Machine-learning estimates for possibly hypothetical materials.

[ML-r²SCAN+rVV10] potassium thallium chloride (KTlCl4) in I41/a: hole mass (in the ab plane) = 8.4 m_e
[ML-r²SCAN+rVV10 shifted to the HSE06 gap] (CH4)2H2As2O6 in P-1: refractive index at 589 nm (along c) = 1.69